These calculated values have been blurred a little, so none is exact

According to approximate HSE06, Br_i in charge state +1 in wurtzite AlN (remark: In r2SCAN another form that isn't compact lies up to 0.2 eV below the one that the barrier counts from) has a long-range migration barrier (in all three dimensions) of 1.73 eV.
At the approximate HSE06 level, Mo migration by the interstitial mechanism in SnO2 (P42/mnm) (rutile, charge +3, unpaired electrons: 3) (remark: At the lowest form or the saddle a carrier is only weakly bound, and spreads over much of the supercell; If the spin changes on the way, to 1 unpaired electrons, the barrier in r2SCAN could be as low as 1.38 eV; If the spin changes on the way, to 1 unpaired electrons, the barrier in HSE06 could be as low as 1.51 eV) shows a kinetic barrier to long-range diffusion (along [1 0 0]) of 1.66 eV.
At the approximate r2SCAN level, Au on interstitial sites, q = +1 in bulk 2H-WS2 (remark: r2SCAN's barrier changed by -0.10 eV from the smaller supercell to the larger, so it may not be converged in the cell's size) shows a migration barrier (within the (0 0 1) plane) of 0.45 eV.
At the approximate r2SCAN level, H interstitial in the +1 charge state in θ-Al2O3 shows an energy barrier for diffusion (excluding formation) (along [0 1 0]) of 0.4 eV.
According to approximate HSE06, Si(Ga) diffusing via V(Ga), q = -2 in GaP (F-43m) (zinc-blende) has a hopping barrier for long-range diffusion (in all three dimensions) of 2.82 eV.
According to approximate r2SCAN, B_i in TiSi2 (Fddd) (C54) has a migration enthalpy (along [1 1 0]) of 2.01 eV.
According to approximate r2SCAN, Li on Zn moving with a neighbouring V_Zn in the -3 charge state in ZnO (P63mc) (wurtzite) (remark: The guest and the vacancy have formal charges of one sign, so they may repel, and be kept together only by the definition) has a migration barrier (within the (0 0 1) plane) of 1.29 eV.
According to approximate r2SCAN, vacancy-mediated As diffusion in SiC (F-43m) (3C, on Si's site, paired with a vacancy of Si, charge 0, unpaired electrons: 1) has a migration barrier (in all three dimensions) of 4.31 eV.
At the approximate HSE06 level, Sb_i, q = +3 in YF3 (Pnma) (orthorhombic) shows a migration energy (along [0 1 0]) of 1.7 eV.
According to approximate HSE06, interstitial Br atoms, q = -1 in Y3Al5O12 (garnet) (remark: In r2SCAN a form with the displaced host atom further from the guest, or the host further rearranged, lies up to 0.9 eV below the lowest compact form) has an activation energy for migration (in all three dimensions) of 0.69 eV.
According to approximate r2SCAN, vacancy-assisted Si on Co sites (with V_Co) in hcp Co has a migration enthalpy (within the (0 0 1) plane) of 0.7 eV.
According to approximate r2SCAN, interstitial Zr in charge state +4 in anatase TiO2 has a long-range migration barrier (in all three dimensions) of 1.75 eV.
At the approximate r2SCAN level, N_int carrying total charge -3 in ZrO2 (P21/c) (monoclinic) (remark: The r2SCAN search in 96 sites also met a path whose top is at only about 1.2 eV) shows an activation energy for migration (within the (1 0 0) plane) of 2.32 eV.
At the approximate r²SCAN level, vanadium hopping between interstitial positions in β-N4Si3 (+2 charge state, unpaired electrons: 3) shows a migration barrier (along [0 0 1]) of 0.26 eV.
At the approximate r2SCAN level, Sb_i^+3 in In2O3 (bixbyite) (remark: In r2SCAN a form with the displaced host atom further from the guest, or the host further rearranged, lies up to 0.4 eV below the lowest compact form) shows an activation energy for migration (in all three dimensions) of 1.38 eV.
At the approximate HSE06 level, W migration by the interstitial mechanism in HfSiO4 (I41/amd) (zircon-type, charge +2, unpaired electrons: 2) shows a rate-limiting migration barrier (along [0 0 1]) of 0.91 eV.
At the approximate HSE06 level, vanadium migration by the interstitial mechanism in HfO2 (Pca21) (polar orthorhombic, charge +5) shows a ΔEm ([0 0 1] direction) of 2.08 eV.
According to approximate r2SCAN, Br_int, q = +1 in YOF (rhombohedral) has a rate-limiting migration barrier (in all three dimensions) of 2.19 eV.
At the approximate r2SCAN level, migration of interstitial Co in HfZrO4 (Pc) (ordered ferroelectric, charge +3) (remark: At the highest saddle the closed shell isn't the lowest electronic state; If the spin changes on the way, to 2 unpaired electrons, the barrier in r2SCAN in the smaller cell could be as low as 3.18 eV; If the spin changes on the way, to 4 unpaired electrons, the barrier in r2SCAN could be as low as 2.86 eV; If the spin changes on the way, to 4 unpaired electrons, the barrier in HSE06 could be as low as 2.88 eV) shows an energy barrier for diffusion (excluding formation) (along [1 0 0]) of 3.14 eV.
At the approximate HSE06 level, nitrogen migration by the interstitial mechanism in ZnTe (F-43m) (zinc-blende, charge -1) (remark: The final single points moved r2SCAN's barrier by +0.13 eV, so it depends on the k-points, or on which electronic state a run finds) shows a long-range migration barrier (in all three dimensions) of 0.4 eV.